Neural-network predictions for known or invented materials (not simulated directly)

At the ML-r²SCAN+U level, AgNiF₄ (space group P2₁/c) shows a single-crystal elastic constant C12 of 83 GPa.

According to ML-r²SCAN, HfPdPt₂ (space group P4/mmm) has a single-crystal elastic constant C12 of 178 GPa.

According to ML-r²SCAN+rVV10, ordered Sr₀.₇₅Ca₀.₂₅Se (space group P4/mmm) has a single-crystal elastic constant C12 of 34 GPa.

At the ML-r²SCAN+rVV10 level, ReBiSbS₄ (space group Imma) shows a single-crystal elastic constant C12 of 39 GPa.

At the ML-r²SCAN level, Zr₃Pd (space group Pm-3n) shows a single-crystal elastic constant C12 of 89 GPa.

At the ML-r²SCAN level, La6Hf6Co5ReC4N2 (space group I-4m2) shows a single-crystal elastic constant C12 of 78 GPa.

At the ML-r²SCAN level, BiAl3O6 (space group Pca21) shows a single-crystal elastic constant C12 of 75 GPa.

At the ML-r²SCAN level, ScCuNiMoO₆ (space group P-1) shows a single-crystal elastic constant C12 of 105 GPa.